Neural-network predictions for known or invented materials:

[ML-r2SCAN+rVV10] C₁₂H₈Ag₂FeN₈(001) (space group C2/c, no. 15): estimated gap at face = 1.74 eV
[ML-r2SCAN+rVV10] Li₆CdCl₈(111) (space group Fm3̄m, no. 225): estimated gap at face = 4.94 eV
[ML-r²SCAN] Ca₃MgGe₂(121) (space group Ibam, no. 72): estimated gap at face = 0.49 eV
[ML-r²SCAN] Al₄Ge₃(011̄5) (space group R3̄m, no. 166): estimated gap at face = 0.31 eV
[ML-r2SCAN+rVV10] InGaSeS₂(221) (space group Cmc2₁, no. 36): estimated gap at face = 1.66 eV
[ML-r²SCAN] ZnAl₂Si₂O₈(0001) (space group P3̄, no. 147): estimated gap at face = 4.45 eV
[ML-r²SCAN] Li₃LaN₂(110) (space group Pmc2₁, no. 26): estimated gap at face = 1.13 eV
[ML-r²SCAN] dolerophanite (Cu₂SO₅), (100) slab: estimated gap at face = 0.79 eV
[ML-r²SCAN] K₃GaO₃(100) (space group P2₁/c, no. 14): estimated gap at face = 2.78 eV
[ML-r2SCAN+rVV10] Zn(NbF₆)₂(011̄) (space group P1̄, no. 2): estimated gap at face = 5.21 eV
[ML-r²SCAN] Al₃O₃N(0001) (space group R3̄m, no. 166): estimated gap at face = 3.53 eV
[ML-r²SCAN] ordered RuTeSe₀.₅S₀.₅(100) (space group P2₁, no. 4): estimated gap at face = 0.23 eV
[ML-r2SCAN+rVV10] Rb₂SnS₃(201̄) (space group C2/m, no. 12): estimated gap at face = 2.59 eV
[ML-r²SCAN] CuBOS(010) (space group Cc, no. 9): estimated gap at face = 1.58 eV
[ML-r2SCAN+rVV10] VH₈C₁₄O₆(111) (space group C2/m, no. 12): estimated gap at face = 0.96 eV
[ML-r²SCAN] Ba₂ZnGa₆O₁₂(1̄13) (space group P1̄, no. 2): estimated gap at face = 2.70 eV
[ML-r²SCAN] Sr₃Fe₃N₅(001) (space group P1̄, no. 2): estimated gap at face = 0.42 eV
[ML-r2SCAN+U] Ca₂SrV₂O₈(110) (space group C2/c, no. 15): estimated gap at face = 3.62 eV
[ML-r2SCAN+rVV10] Sb₂TeS₂(0001) (space group R3̄m, no. 166): estimated gap at face = 0.85 eV
[ML-r²SCAN] ordered In₀.₅Al₀.₅P(001) (space group I4̄2d, no. 122): estimated gap at face = 1.41 eV
[ML-r2SCAN+rVV10] BaCu₂Sn₃Te₁₈(001) (space group P1̄, no. 2): estimated gap at face = 0.49 eV
[ML-r²SCAN] Sr₂Ga₂Cu₆Ge₃S₁₅(010) (space group Pnma, no. 62): estimated gap at face = 1.03 eV
[ML-r²SCAN] LiYW₂O₈(100) (space group P2/c, no. 13): estimated gap at face = 4.00 eV
[ML-r2SCAN+rVV10] Ba₃TlScS₆(101̄4) (space group R3̄c, no. 167): estimated gap at face = 1.60 eV